Rough figures, taken from calculations and perturbed at random

Within approximate HSE06, Si on Hf's site next to a vacancy of Hf in monoclinic HfO2 (remark: Si_Hf–v_Hf(-4) may not be converged; Si_Hf–v_Hf can rearrange into a lower defect) is found to have a thermodynamic charge transition level (-3/-4) from the valence band of 2 eV.